Predictions of a model fitted to DFT for materials that may not exist (not simulated directly).

Formula, Space group, Functional, Cohesive energy per atom [eV atom⁻¹]
VTa2Si, Ama2, ML-r2SCAN meta-GGA, 6.8